ML-r2SCAN+U gives Cu5Si6MoPd3O22 (space group Pmna) an estimated bandgap energy of 0.9 eV.